Estimates, from a fitted model

# ML-estimated bandgap [eV]
Ba0.3Ca0.7O, 5.5
K$_{6}$CdS$_{0.24}$Te$_{3.76}$, 2.4
orthorhombic Ca$_{0.3}$Tb$_{1.7}$CoO$_{4}$ (Cmce), 2.7
Zn$_{0.986}$Te$_{0.755}$Sb$_{0.1295}$Bi$_{0.1295}$, 1.2
ZnAg$_{2}$GeS$_{4}$, 2.5
Cu$_{1.91}$Ag$_{0.09}$ZnSnSe$_{4}$, 1.0
EuS$_{0.1}$Te$_{0.9}$, 1.9
Te3RuO7, 1.8
In2FeS1.73Se2.27, 1.2
Bi$_{2}$Cd$_{9}$S$_{6}$Br$_{6}$Cl$_{6}$, 2.5
Bi$_{2}$InLiBr$_{10}$, 2.6
Rb2In2GeSe6, 2.2
Ba$_{2}$InI$_{0.15}$Br$_{0.85}$O$_{3}$, 3.3
Ta$_{0.95}$Nb$_{0.05}$SbO$_{4}$, 3.5
Ba2Ho2Te5, 1.5
Sb$_{0.0299}$Sn$_{0.9657}$Te, 0.27